Approximate values from a learned model for materials that may not exist (not simulated directly):

BaTa2O6 [Pnma]; ML-hybrid DFT (HSE06) (remark: without LO-TO splitting); highest Γ-point phonon frequency 925 1/cm